Output of a DFT surrogate for materials that may not exist (not calculations).

amorphous Sn75Al13Ni12 oxide; ML-r²SCAN+rVV10 (remark: a learned potential made the glass); Young's modulus 133 GPa
Lu2O6Ra3 (I4/mmm); ML-r²SCAN (remark: without LO-TO splitting); highest zone-center phonon frequency 575 cm-1
Cs4Pu3Cd3In2Cl18 (C2); ML-r²SCAN+U+rVV10; hole mass 11.7 m_e
a-Sn0.6Nb0.4O2.2 on top of GaN; ML-r²SCAN with hybrid band edges (remark: a learned potential made the glass; this method failed a lab check); electron barrier 0.00 eV